Predictions of a model fitted to DFT for materials that may not exist (not simulated directly):

- TaMgP2 (Pnma): ML-DFT-r2SCAN predicted band gap 0.00 eV
- SiW2Tc (F-43m): ML-DFT-r2SCAN predicted band gap 0.00 eV
- BaIr5B3 (C2): ML-DFT-r2SCAN predicted band gap 0.00 eV
- PbC (F-43m): ML-DFT-r2SCAN predicted band gap 0.00 eV
- NbMn10Si2 (P21): ML-DFT-r2SCAN predicted band gap 0.00 eV
- CuSi2 (P6/mmm): ML-DFT-PBEsol predicted band gap 0.00 eV
- ordered Mg0.75Zn0.25Se (I-42m): ML-TASK predicted band gap 4.25 eV
- Mn2TiPt3 (P4): ML-revTPSS predicted band gap 0.00 eV